These calculated values have been blurred a little, so none is exact

Task: estimate the approximate HSE06 result for C on O's site next to Hf on Ga's site in β-Ga2O3 [C2/m] (remark: the host may rearrange around C_O–Hf_Ga(+3); the host may rearrange around C_O–Hf_Ga(+2)).
Answer: transition level below conduction band (+3/+2) 2.24 eV

Q: What does approximate HSE06 give for a pair made of substitutional La on the Hf site and substitutional F on the O site ($\mathrm{La_{Hf}}$–$\mathrm{F_{O}}$) in monoclinic hafnium dioxide?
A: The binding energy (positive if they attract) (between neutral defects) is 4.93 eV.